Estimated by a model fitted to DFT

Calculations on the Co_i defect with the O interstitial as its nearest neighbour in monoclinic HfO2 (P21/c) with ML-estimated HSE06 yield a charge-conserving binding energy for Co_i(+2) + O_i(0) → Co_i–O_i(+2) of 0.24 eV.
With ML-HSE06, we obtain for Hf on In's site next to Zn on In's site in zinc-blende InP a binding energy (positive if they attract) (Hf_In(+1) + Zn_In(-1) → Hf_In–Zn_In(0)) of 0.3 eV.
Calculations on the nearest-neighbour configuration of Be on the Ga sublattice and an interstitial N atom in α-GaN with surrogate HSE06 yield a binding energy in the neutral charge state of 3.18 eV.
Calculations on Zr at a site normally held by B and a single C atom replacing B side by side in cubic BN with ML-HSE06 (remark: shallow levels aren't counted) yield a distance of the +2/+1 level below the conduction band of 2.09 eV.
Calculations on a nearest-neighbor pair of interstitial fluorine and cadmium replacing a silicon atom in α-quartz SiO2 with estimated HSE06 yield a binding energy (positive if they attract) (between neutral defects) of 1.42 eV.
Calculations on diffusing B interstitials carrying total charge +1 in YOF (R-3m) (rhombohedral) with surrogate HSE06 yield a migration barrier of 0.95 eV.
Calculations on Sc on Ga's site next to interstitial Ga in zinc-blende GaAs with ML-estimated HSE06 yield a binding energy with the Fermi level at the conduction band's bottom of 0.29 eV.
With estimated HSE06, we obtain for Ba on Zr's site next to P on O's site in monoclinic ZrO2 (P21/c) a binding energy in the neutral charge state of 3.83 eV.
Calculations on Zn on the Hf sublattice with one Mg atom in place of a host Zr atom as its nearest neighbour in HfZrO4 (Pc) (an ordered alloy) with surrogate HSE06 (remark: shallow levels aren't counted) yield a transition level above valence band (+1/0) of 0.62 eV.
Calculations on Pt substituting for Ge adjacent to the Ge vacancy in zinc-blende SiGe (an ordered alloy) with ML-HSE06 yield a binding energy (positive if they attract) (Fermi level at the conduction band's bottom) of 0.74 eV.
With surrogate HSE06, we obtain for Sn on interstitial sites with charge 0 in CaF2 (fluorite-type) an activation energy for migration of 0.79 eV.
Calculations on a Be_i interstitial beside a V_O vacancy in sinoite (Si2N2O) with ML-HSE06 (remark: shallow levels aren't counted) yield a thermodynamic charge transition level (+2/+1) from the valence band of 3.06 eV.
With ML-r2SCAN, we obtain for the -1 state of Br_i in Y3Al5O12 (garnet) a hopping barrier for long-range diffusion of 1.1 eV.
Calculations on a complex of substitutional Li on the Ga site and one Ge atom in place of a host In atom at nearest-neighbour separation in crystalline InGaZnO4, with Ga and Zn ordered in rows with estimated HSE06 yield a defect-pair binding energy for Ge_In(+1) + Li_Ga(-2) → Ge_In–Li_Ga(-1) of 0.76 eV.
Calculations on an extra, interstitial hydrogen atom beside beryllium on the indium site in bixbyite In2O3 with estimated HSE06 yield a complex binding energy with E_F at mid-gap of 1.11 eV.
With ML-estimated HSE06, we obtain for the nearest-neighbour configuration of S occupying one Si site and Ag at a site normally held by C in 4H-SiC (P63mc) (remark: shallow levels aren't counted) a transition level above valence band (0/-1) of 1.9 eV.
Calculations on the nearest-neighbour configuration of Sb at a site normally held by In and Cd at a site normally held by In in CuAu-type InGaAs2 (an ordered alloy) with surrogate HSE06 yield a binding energy of the neutral pair of 1.14 eV.
Calculations on interstitial Ru [+2] in silicon with estimated r2SCAN yield a long-range migration barrier of 1.2 eV.
With ML-estimated HSE06, we obtain for a complex of N substituting for O and a Be atom at an interstitial site in hexagonal La2O3 (P-3m1) a binding energy with pair and constituents neutral of 1.69 eV.
With estimated r2SCAN, we obtain for interstitial Mo with charge 0 in wurtzite AlN a migration enthalpy of 2.45 eV.
With ML-predicted HSE06, we obtain for In occupying one Zn site immediately neighbouring one Be atom in an interstitial position in wurtzite ZnO an energy lowering upon pairing, In_Zn(+1) + Be_i(+2) + 2 e⁻ → In_Zn–Be_i(+1) of -0.57 eV.
With ML-HSE06, we obtain for a complex of Sb at an Al site and a Na_i interstitial in α-Al2O3 (remark: shallow levels aren't counted) a -1/-3 ionization level above the VBM of 7.77 eV.
With ML-predicted HSE06, we obtain for interstitial phosphorus diffusion in CdTe (F-43m) (zinc-blende, charge +1) a hopping barrier for long-range diffusion of 0.65 eV.
Calculations on the C_As-N_i pair in zinc-blende AlAs with estimated HSE06 (remark: shallow levels aren't counted) yield a -1/-2 ionization level above the VBM of 1.52 eV.
With ML-predicted r2SCAN, we obtain for migration of interstitial Sb in SnO (P4/nmm) (tetragonal, charge +5) a diffusion barrier of 1.54 eV.
Calculations on diffusing Ga interstitials carrying total charge +3 in LaAlO3 (rhombohedral) with surrogate r2SCAN yield a migration enthalpy of 0.9 eV.
Calculations on diffusing Ge interstitials, q = -2 in BAs (zinc-blende) with ML-predicted r2SCAN yield a diffusion barrier of 1.68 eV.
With ML-estimated r2SCAN, we obtain for substitutional W on the Si sublattice diffusing with a Si vacancy in orthorhombic NiSi a long-range migration barrier of 1.81 eV.
Calculations on Br_O with a neighbouring V_O carrying total charge +3 in quartz-type GeO2 with ML-r2SCAN yield an energy barrier for diffusion (excluding formation) of 2.64 eV.
Calculations on the Te_O-O_i pair in β-Ga2O3 with ML-estimated HSE06 (remark: shallow levels aren't counted) yield a thermodynamic 0/-2 level above the valence band of 3.24 eV.
With surrogate HSE06, we obtain for the Al_Cu-V_Cu complex in Cu2O (Pn-3m) a binding energy with the Fermi level at mid-gap of 1.58 eV.
With estimated HSE06, we obtain for the La_W-Zr_W complex in bulk 2H-WSe2 a fixed-charge binding energy (q = -2) of 0.13 eV.